Surrogate-model predictions

formula & theory & remark & work of separation W_sep [J/m^2] \\
\hline
LuMg(100)/Au(111) stack & ML-r²SCAN+rVV10 & - & 3.92 \\
CaO2(001)/MgO2H2(0001) stack & ML-r²SCAN+rVV10 & - & 0.41 \\
Pt(111) on Mo-ended Mo3Si(001) (A15 structure) & ML-r²SCAN+rVV10 & this method has passed no lab check, and failed one on pairs that react & 4.55 \\
Pt(111)/SiO2(110) (I-42d) stack & ML-r²SCAN+rVV10 & this method failed a lab check: work of separation & 1.5 \\
WB(001)/YMg(110) stack & ML-r²SCAN+rVV10 & - & 3.34 \\
PdSb2(100)/CuAl(001) stack & ML-r²SCAN+rVV10 & - & 1.74 \\
YSb(100)/ScGe(111) stack & ML-r²SCAN+rVV10 & - & 1.31 \\
Ti2GaN(0001)/Li2S(111) stack & ML-r²SCAN+rVV10 & this method failed a lab check: work of separation & 1.04 \\
BaCu4S3(011)/BaSnO3(110) stack & ML-r²SCAN+rVV10 & - & 1.07 \\
InTe(111)/NbRu(101) stack & ML-r²SCAN+rVV10 & - & 2.22 \\
Fm-3m LiF(100) on Fd-3m CoCr2O4(100) & ML-r²SCAN+rVV10 & - & 0.67 \\
Cs(110)/PtGe2(101) stack & ML-r²SCAN+rVV10 & - & 1 \\
Li2PdO2(001)/K2PtCl4(201) stack & ML-r²SCAN+rVV10 & - & 0.32 \\
interface between Cr(110) and V2C(111) (ζ-Fe2N type) & ML-r²SCAN+rVV10 & this method has passed no lab check, and failed one on pairs that react & 3.62 \\
TaIr3(100)/ZnSe(100) stack & ML-r²SCAN+rVV10 & this method failed a lab check: work of separation & 2.76 \\
CaAg(010)/FePd(101) stack & ML-r²SCAN+rVV10 & - & 2.4 \\
Nb5Te4(100)/RuAl(110) stack & ML-r²SCAN+rVV10 & - & 1.24 \\
Pm-3m NbRh3(110) on P63mc AlN(11-20) & ML-r²SCAN+rVV10 & this method failed a lab check: work of separation & 2.67 \\
NdGa2(0001)/CrO2(100) stack & ML-r²SCAN+rVV10 & - & 3.58 \\
Os(0001)/Ge(111) stack & ML-r²SCAN+rVV10 & this method failed a lab check: work of separation & 2.93 \\
P21212 Pd7Se4(010) on P-3m1 CaMg2N2(10-11) & ML-r²SCAN+rVV10 & this method failed a lab check: work of separation & 1.55 \\
HfSi2(021)/CuCrO2(1-102) stack & ML-r²SCAN+rVV10 & this method failed a lab check: work of separation & 1.32 \\
interface between La(001) and AlF3(10−10) (rhombohedral trifluoride type) & ML-r²SCAN+rVV10 & this method failed a lab check: a work of adhesion's change between two substrates & 1.35 \\
PtSi(100)/CuAlTe2(001) stack & ML-r²SCAN+rVV10 & this method failed a lab check: work of separation & 1.5 \\